Calculated results with some random noise added

Formula & Symmetry & System & Functional & Remark & Trap level E$_t$ − E$_v$ (4-/5-) [eV] \\
\hline
o-HfO$_2$ & Pca2$_1$ & substitutional tantalum on the hafnium site adjacent to substitutional yttrium on the hafnium site & approximate hybrid DFT (HSE06) & some electrons of Ta_Hf–Y_Hf(-4) may be the host's own; some electrons of Ta_Hf–Y_Hf(-5) may be the host's own; Ta_Hf–Y_Hf(-5) may not be converged & 5.63 \\